Machine-learning estimates, not calculations

Q: What does ML-predicted r²SCAN+rVV10 give for a NiMnSb(110)/HfGe2(021) junction?
A: The ideal work of separation is 2 J/m^2.

Q: What does ML-predicted r²SCAN+rVV10 give for CuAu(101) on CaCO3(10−14) (calcite type) (remark: this method failed a lab check: a work of adhesion's change between two substrates)?
A: The ideal work of separation is 0.6 J/m^2.

Task: estimate the ML-predicted r²SCAN+rVV10 result for a Bi2Te3(0001)/CaWO4(001) junction.
Answer: ideal work of separation 0.3 J/m^2

Task: estimate the ML-predicted r²SCAN+rVV10 result for Pnma Pt2Ge3(100) on Pm-3n W(111).
Answer: ideal work of separation 5 J/m^2

Q: What does ML-predicted r²SCAN+rVV10 give for a cubic C(100)/MgIn2S4(100) junction?
A: The ideal work of separation is 3 J/m^2.

Task: estimate the ML-predicted r²SCAN+rVV10 result for an YFeO3(100)/BiAlO3(11-20) junction.
Answer: ideal work of separation 3.1 J/m^2

Q: What does ML-predicted r²SCAN+rVV10 give for a NbAu2(10-10)/BaO2(001) junction (remark: this method failed a lab check: work of separation)?
A: The ideal work of separation is 4.6 J/m^2.

Q: What does ML-predicted r²SCAN+rVV10 give for I4/mmm Y2BiO2(101) on Fm-3m Cu(111)?
A: The ideal work of separation is 1.4 J/m^2.

Task: estimate the ML-predicted r²SCAN+rVV10 result for Pm-3m HoTl(110) on Pnma HfSi(001).
Answer: ideal work of separation 2.3 J/m^2

Q: What does ML-predicted r²SCAN+rVV10 give for a cubic C(110)/Ag3PO4(110) junction?
A: The ideal work of separation is 2.6 J/m^2.

Task: estimate the ML-predicted r²SCAN+rVV10 result for CuPd(110) on W2C(111) (ζ-Fe2N type) (remark: this method has passed no lab check, and failed one on pairs that react).
Answer: ideal work of separation 3.7 J/m^2

Q: What does ML-predicted r²SCAN+rVV10 give for a PrN(100)/Ho2O2Se(01-11) junction?
A: The ideal work of separation is 1.2 J/m^2.

Task: estimate the ML-predicted r²SCAN+rVV10 result for Sc(0001) on MoO2(100) (tugarinovite type) (remark: this method has passed no lab check, and failed one on pairs that react).
Answer: ideal work of separation 3.8 J/m^2

Q: What does ML-predicted r²SCAN+rVV10 give for an ErSb(100)/RbF(100) junction (remark: this method failed a lab check: work of separation)?
A: The ideal work of separation is 0.4 J/m^2.

Q: What does ML-predicted r²SCAN+rVV10 give for a RuAl2(111)/CaO(100) junction?
A: The ideal work of separation is 1.4 J/m^2.

Q: What does ML-predicted r²SCAN+rVV10 give for a HfSe3(001)/Rb3AuO(110) junction?
A: The ideal work of separation is 0.4 J/m^2.

Task: estimate the ML-predicted r²SCAN+rVV10 result for Ni(111) on SrO-ended SrTiO3(001) (cubic perovskite type) (remark: this method failed a lab check: a work of adhesion's change between two substrates).
Answer: ideal work of separation 1.1 J/m^2

Task: estimate the ML-predicted r²SCAN+rVV10 result for Fm-3m Al(100) on Pm-3m TmAu(110).
Answer: ideal work of separation 2.2 J/m^2

Task: estimate the ML-predicted r²SCAN+rVV10 result for a HfO2(010) [Pbca]/Si2N2O(110) junction.
Answer: ideal work of separation 3 J/m^2

Task: estimate the ML-predicted r²SCAN+rVV10 result for an YRh2(110)/Bi2O3(010) junction (remark: this method failed a lab check: work of separation).
Answer: ideal work of separation 1.9 J/m^2

Q: What does ML-predicted r²SCAN+rVV10 give for a LaSe(100)/TmOI(001) junction (remark: this method failed a lab check: work of separation)?
A: The ideal work of separation is 0.7 J/m^2.

Q: What does ML-predicted r²SCAN+rVV10 give for a ZrH2(101)/SrCaGe(100) junction (remark: this method failed a lab check: work of separation)?
A: The ideal work of separation is 0.7 J/m^2.

Q: What does ML-predicted r²SCAN+rVV10 give for a Na(110)/NdBO3(101) junction (remark: this method failed a lab check: work of separation)?
A: The ideal work of separation is 0.6 J/m^2.

Task: estimate the ML-predicted r²SCAN+rVV10 result for a NbGa3(001)/Hf(10-10) junction.
Answer: ideal work of separation 3.8 J/m^2